These calculated values have been blurred a little, so none is exact.

Approximate HSE06 predicts the three-dimensional migration energy for migration of the Cr interstitial in cubic BN (F-43m, #216, zinc-blende, +2 charge state, unpaired electrons: 2) to be about 2.7 eV.
The approximate r2SCAN result for the three-dimensional migration energy of migration of the Ti_In–V_In pair in cubic InP (F-43m, #216, zinc-blende, -2 charge state) is 1.48 eV.
Going by approximate HSE06, the three-dimensional migration energy for migration of the As interstitial in cubic Sc2O3 (Ia-3, #206, bixbyite, -1 charge state) should be 1.2 eV.
For the three-dimensional migration energy for migration of the O interstitial in cubic GaAs (F-43m, #216, zinc-blende, neutral), the approximate HSE06 value is 1.39 eV.
